compound, theory, interface energy [J m⁻²]
HfSi/InAs (110) contact, ML-DFT (r2SCAN), 0.87
ZrC/GaAs (110) contact, ML-DFT (r2SCAN), 0.34
RhGe/O-terminated diamond (111) contact, ML-DFT (r2SCAN), -2.26
Nb3In on GaN(000-1), ML-DFT (r2SCAN), 0.27
HfW2/4H-SiC (000-1) contact, ML-DFT (r2SCAN), 0.73
Mo3Si/AlN (0001) contact, ML-DFT (r2SCAN), 2.63
ZrGe/InGaAs2 (001) contact, ML-DFT (r2SCAN), 0.34
MoN/4H-SiC (000-1) contact, ML-DFT (r2SCAN), -2.77